Properties predicted by machine learning for materials that may not exist (not first-principles results).

Calculations on Ca5GeO6 (P-1, No. 2) with ML-r2SCAN+U yield a predicted least direct gap slope with log volume of 3.1 eV.
Calculations on Sr2(SiN2)F2 (P-3m1, No. 164) with ML-r2SCAN meta-GGA yield a predicted least direct gap slope with log volume of -6.1 eV.